Predictions of a model fitted to DFT for known or invented materials

We ran ML-r2SCAN+rVV10 on 1L-MoTe2 contacted by Ti3C2Cl2 and found that its unrelaxed interfacial cleavage energy is 0.3 J/m2.
When 1L-PbI2 contacted by In(001) is calculated with ML-r2SCAN+rVV10, the unrelaxed interfacial cleavage energy is 0.2 J/m2.
We ran ML-r2SCAN+rVV10 on 1L-HfSe2 contacted by NiSi2(111) and found that its unrelaxed interfacial cleavage energy is 0.6 J/m2.
When monolayer WS2 on Tl(0001) is calculated with ML-r2SCAN+rVV10, the unrelaxed interfacial cleavage energy is 0.4 J/m2.
When 1L-PtSe2 contacted by Sn(101) is calculated with ML-r2SCAN+rVV10, the unrelaxed interfacial cleavage energy is 0.5 J/m2.
We ran ML-r2SCAN+rVV10 on 1L-arsenene contacted by TiSe2 and found that its unrelaxed interfacial cleavage energy is 0.3 J/m2.
We ran ML-r2SCAN+rVV10 on 1L-WSi2N4 contacted by Ca2N and found that its unrelaxed interfacial cleavage energy is 0.8 J/m2.
We ran ML-r2SCAN+rVV10 on 1L-ZrNCl contacted by Ta2Se and found that its unrelaxed interfacial cleavage energy is 0.3 J/m2.
When 1L-MoS2 contacted by Ti(10-11) is calculated with ML-r2SCAN+rVV10, the unrelaxed interfacial cleavage energy is 3.9 J/m2.
When monolayer PdSe2 on TiN(100) is calculated with ML-r2SCAN+rVV10, the unrelaxed interfacial cleavage energy is 1.4 J/m2.
We ran ML-r2SCAN+rVV10 on 1L-GaTe contacted by TaN(110) and found that its unrelaxed interfacial cleavage energy is 1.6 J/m2.
We ran ML-r2SCAN+rVV10 on 1L-Bi2Te3 contacted by NiAl(110) and found that its unrelaxed interfacial cleavage energy is 1.0 J/m2.
We ran ML-r2SCAN+rVV10 on monolayer InSe on Fe(110) and found that its unrelaxed interfacial cleavage energy is 2.3 J/m2.
We ran ML-r2SCAN+rVV10 on monolayer GeS on Ru(0001) and found that its unrelaxed interfacial cleavage energy is 2.5 J/m2.
We ran ML-r2SCAN+rVV10 on 1L-InSe contacted by TiN(110) and found that its unrelaxed interfacial cleavage energy is 2.4 J/m2.
When 1L-arsenene contacted by Ta(111) is calculated with ML-r2SCAN+rVV10, the unrelaxed interfacial cleavage energy is 5.8 J/m2.
We ran ML-r2SCAN+rVV10 on 1L-PtSe2 contacted by NiTe2 and found that its unrelaxed interfacial cleavage energy is 0.3 J/m2.
We ran ML-r2SCAN+rVV10 on monolayer SnS on NbN(100) and found that its unrelaxed interfacial cleavage energy is 1.6 J/m2.
When 1L-Bi2Se3 contacted by Sb(01-12) is calculated with ML-r2SCAN+rVV10, the unrelaxed interfacial cleavage energy is 0.3 J/m2.
When monolayer TiS3 on Au(110) is calculated with ML-r2SCAN+rVV10, the unrelaxed interfacial cleavage energy is 0.8 J/m2.
We ran ML-r2SCAN+rVV10 on monolayer ZrS3 on Ru(0001) and found that its unrelaxed interfacial cleavage energy is 3.0 J/m2.
We ran ML-r2SCAN+rVV10 on 1L-TiS3 contacted by Au(111) and found that its unrelaxed interfacial cleavage energy is 0.6 J/m2.
We ran ML-r2SCAN+rVV10 on 1L-MoSi2N4 contacted by NbN(100) and found that its unrelaxed interfacial cleavage energy is 0.7 J/m2.
When monolayer TiS3 on As(0001) is calculated with ML-r2SCAN+rVV10, the unrelaxed interfacial cleavage energy is 0.3 J/m2.
When 1L-arsenene contacted by VTe2 is calculated with ML-r2SCAN+rVV10, the unrelaxed interfacial cleavage energy is 0.3 J/m2.
We ran ML-r2SCAN+rVV10 on 1L-PtTe2 contacted by Cu3Au(111) and found that its unrelaxed interfacial cleavage energy is 1.2 J/m2.
We ran ML-r2SCAN+rVV10 on monolayer MoSe2 on Tl(10-10) and found that its unrelaxed interfacial cleavage energy is 0.4 J/m2.
We ran ML-r2SCAN+rVV10 on 1L-HfS2 contacted by IrO2(110) and found that its unrelaxed interfacial cleavage energy is 0.3 J/m2.
We ran ML-r2SCAN+rVV10 on 1L-antimonene contacted by Pd(100) and found that its unrelaxed interfacial cleavage energy is 2.4 J/m2.
We ran ML-r2SCAN+rVV10 on 1L-GaTe contacted by TiC(100) and found that its unrelaxed interfacial cleavage energy is 0.4 J/m2.
We ran ML-r2SCAN+rVV10 on 1L-WSe2 contacted by Ni(100) and found that its unrelaxed interfacial cleavage energy is 1.2 J/m2.
When 1L-arsenene contacted by PtTe is calculated with ML-r2SCAN+rVV10, the unrelaxed interfacial cleavage energy is 0.3 J/m2.